Rough figures, taken from calculations and perturbed at random

Crystal	Space group	Case	Method	Remark	Result
monoclinic HfO2	P21/c	Sr on Hf's site next to Ta on Hf's site	approximate hybrid DFT (HSE06)	the host may rearrange around Sr_Hf–Ta_Hf(+1); the host may rearrange around Sr_Hf(0)	binding energy Eb for Sr_{Hf}^{0} + Ta_{Hf}^{+1} → (Sr_{Hf}-Ta_{Hf})^{+1} (positive means attraction) 0.22 eV
m-zirconium dioxide	-	pair made of the fluorine interstitial and niobium on the zirconium site	approximate hybrid DFT (HSE06)	Nb_Zr–F_i can rearrange into a lower defect; F_i can rearrange into a lower defect	binding energy Eb for Nb_{Zr}^{-1} + F_{i}^{-1} → (Nb_{Zr}-F_{i})^{-2} (positive means attraction) 0.08 eV
wurtzite GaN	P63mc	As on N's site next to C on N's site	approximate hybrid DFT (HSE06)	-	binding energy Eb for As_{N}^{0} + C_{N}^{0} → (As_{N}-C_{N})^{0} (positive means attraction) 0.53 eV
β-silicon nitride	P63/m	pair made of titanium on the silicon site and boron on the silicon site	approximate hybrid DFT (HSE06)	-	binding energy Eb for neutral defects (positive means attraction) -0.03 eV
beta-gallium(III) oxide	C2/m	pair made of the lithium interstitial and sulfur on the oxygen site	approximate hybrid DFT (HSE06)	-	binding energy Eb for n-type limit, EF = Ec (positive means attraction) 0.18 eV
2H-molybdenum disulphide	-	pair made of titanium on the molybdenum site and carbon on the sulfur site	approximate hybrid DFT (HSE06)	-	binding energy Eb for n-type limit, EF = Ec (positive means attraction) -1.34 eV
diamond cubic silicon	Fd-3m	pair made of a substitutional gallium impurity and a substitutional gold impurity	approximate hybrid DFT (HSE06)	-	binding energy Eb for Au_{Si}^{0} + Ga_{Si}^{-1} → (Au_{Si}-Ga_{Si})^{-1} (positive means attraction) 0.59 eV
theta-aluminum oxide	-	pair made of the hydrogen interstitial and gallium on the aluminum site	approximate hybrid DFT (HSE06)	-	binding energy Eb for Ga_{Al}^{0} + H_{i}^{+1} → (Ga_{Al}-H_{i})^{+1} (positive means attraction) -0.46 eV
ordered Hf0.5Zr0.5O2	Pc	pair made of the hydrogen interstitial and the hydrogen interstitial, an ordered alloy	approximate hybrid DFT (HSE06)	-	binding energy Eb for H_{i}^{-1} + H_{i}^{-1} → (H_{i}-H_{i})^{-2} (positive means attraction) 0.18 eV
h-boron nitride	-	pair made of a boron vacancy and beryllium on the boron site	approximate hybrid DFT (HSE06)	Be_B–v_B(-3) may not be converged; Be_B–v_B can rearrange into a lower defect; v_B can rearrange into a lower defect	binding energy Eb for Be_{B}^{-1} + V_{B}^{-2} → (Be_{B}-V_{B})^{-3} (positive means attraction) -1.08 eV
zinc-blende GaAs	F-43m	S on As's site next to Sn on Ga's site	approximate hybrid DFT (HSE06)	-	binding energy Eb for p-type limit, EF = Ev (positive means attraction) 0.04 eV
α-quartz silicon dioxide	-	pair made of the sodium interstitial and sulfur on the oxygen site	approximate hybrid DFT (HSE06)	-	binding energy Eb for S_{O}^{0} + Na_{i}^{0} → (S_{O}-Na_{i})^{0} (positive means attraction) 0.31 eV